Rough figures, taken from calculations and perturbed at random

* hexagonal La2O3, Al on La's site next to a vacancy of La: approximate HSE06 (remark: the host may rearrange around Al_La–v_La(0); the host may rearrange around Al_La–v_La(-1); Al_La–v_La can rearrange into a lower defect) 0/-1 ionization level above the VBM 0.92 eV
* ZB InP, Mg on In's site next to a vacancy of In: approximate HSE06 (remark: Mg_In–v_In(0) can rearrange into a lower defect; the host may rearrange around Mg_In–v_In(0); Mg_In–v_In can rearrange into a lower defect) transition level above valence band (0/-3) 1.23 eV
* bixbyite Y2O3, Zn on the Y site: approximate HSE06 (remark: some electrons of Zn_Y(-3) may be the host's own) E(-1/-3) − E_VBM 5.65 eV
* bixbyite In2O3, Ga_In-Ga_In complex: approximate HSE06 ε(+1/0) referenced to the valence band edge 0.75 eV
* zinc-blende ZnSe, first-neighbour pair formed by Al substituting for Zn and the Zn monovacancy: approximate HSE06 0/-1 level relative to the VBM -0.08 eV
* 4H-SiC [P63mc], nearest-neighbor pair of phosphorus on the carbon site and a magnesium atom occupying a silicon site: approximate HSE06 +2/+1 charge-state transition energy above the VBM -0.53 eV
* α-Al2O3, C_Al-Mg_Al complex: approximate HSE06 (remark: C_Al–Mg_Al(-4) has rearranged away from the named sites; the host may rearrange around C_Al–Mg_Al(-4); C_Al–Mg_Al(-4) may not be converged) transition level above valence band (-2/-4) 6.13 eV
* α-quartz SiO2, P_Si substitutional defect directly beside a single O interstitial: approximate HSE06 ε(0/-1) − E_V 3.57 eV
* zinc-blende CdTe [F-43m], Cd vacancy beside a Br_Te substitution: approximate HSE06 energy of the +1/-1 transition above the valence band top 0.5 eV
* monoclinic HfO2, Ba_Hf-W_Hf pair: approximate HSE06 (remark: the host may rearrange around Ba_Hf–W_Hf(+2)) ε(+2/+1) above the valence band maximum 0.2 eV
* germanium, Al_Ge substitutional defect paired with one S atom in place of a host Ge atom at nearest-neighbour distance: approximate HSE06 thermodynamic charge transition level (0/-1) from the valence band 0.66 eV
* quartz-type GeO2, nearest-neighbor pair of a phosphorus atom occupying a germanium site and fluorine on the oxygen site: approximate HSE06 (remark: F_O–P_Ge(0) has rearranged away from the named sites) ε(+2/0) referenced to the valence band edge 3.87 eV
* Si-I, As at a site normally held by Si and the Cl_i defect on neighbouring sites: approximate HSE06 +2/0 level, VBM-referenced 0.58 eV
* anatase TiO2, N on O's site next to Y on Ti's site: approximate HSE06 E(+1/-2) − E_VBM 2.75 eV
* hafnon, HfSiO4, F_O substitutional defect directly beside La substituting for Hf: approximate HSE06 E(+1/0) − E_VBM 0.08 eV